# A fitted model's guesses for real and hypothetical materials

Q: What does ML-r²SCAN+rVV10 with HSE06 band edges give for the LiF(001)/Pb(111) interface?
A: The Schottky barrier height for electrons is 6.00 eV.

Task: estimate the ML-r²SCAN+rVV10 with HSE06 band edges result for the diamond-structured C(111)/Ni(111) interface.
Answer: Schottky barrier height for electrons 3.97 eV

Q: What does ML-r²SCAN+rVV10 with HSE06 band edges give for the BeO(101̄0)/Pt(111) interface?
A: The Schottky barrier height for electrons is 6.16 eV.

Task: estimate the ML-r²SCAN+rVV10 with HSE06 band edges result for the Na₂O(111)/TiAl(101) interface.
Answer: Schottky barrier height for electrons 2.38 eV

Q: What does ML-r²SCAN+rVV10 with HSE06 band edges give for the Nb₂O₅(111)/Mg(0001) interface?
A: The Schottky barrier height for electrons is 0.26 eV.

Task: estimate the ML-r²SCAN+rVV10 with HSE06 band edges result for the Li₂O(110)/Cu(001) interface.
Answer: Schottky barrier height for electrons 3.50 eV

Task: estimate the ML-r²SCAN+rVV10 with HSE06 band edges result for the CaTiO₃(001)/Pt₃Sn(111) interface.
Answer: Schottky barrier height for electrons 0.63 eV

Q: What does ML-r²SCAN+rVV10 with HSE06 band edges give for Cd(0001) on ZrO2(101) (tetragonal zirconia structure)?
A: The Schottky barrier height for electrons is 1.18 eV.

Task: estimate the ML-r²SCAN+rVV10 with HSE06 band edges result for the PbO(001)/In(101) interface.
Answer: Schottky barrier height for electrons 0.74 eV

Task: estimate the ML-r²SCAN+rVV10 with HSE06 band edges result for the 4H-structured SiC(101̄0)/Ir(111) interface.
Answer: Schottky barrier height for electrons 1.94 eV

Task: estimate the ML-r²SCAN+rVV10 with HSE06 band edges result for the Li₂CO₃(001)/CoAl(110) interface.
Answer: Schottky barrier height for electrons 4.05 eV

Q: What does ML-r²SCAN+rVV10 with HSE06 band edges give for the AlF₃(101̄0)/Ir(001) interface?
A: The Schottky barrier height for electrons is 3.37 eV.